# Predictions of a model fitted to DFT for real and hypothetical materials (not first-principles results)

monoclinic AgZnGaSe3 (Cc) by ML-r2SCAN → band gap Eg neglecting spin-orbit coupling (r2SCAN) 0.9 eV
CsRbTiP2O8 (P31) by ML-r2SCAN → band gap Eg neglecting spin-orbit coupling (r2SCAN) 3.6 eV
rhombohedral Ca4ZnO5 (R3m) by ML-r2SCAN → band gap Eg neglecting spin-orbit coupling (r2SCAN) 2.8 eV
orthorhombic SrB2O4 (strontium metaborate) (Pnnm) by ML-r2SCAN → band gap Eg neglecting spin-orbit coupling (r2SCAN) 5.8 eV